Al3 Ca4 Co1 Cr1 O14 Si1 (P1, triclinic) was studied in ML-r2SCAN+U, where its Debye temperature TD equals 649 K.

Within ML-r²SCAN, Cu1 Hf1 Mg1 Pd1 (P4mm, tetragonal) is found to have a Debye temperature TD of 282 K.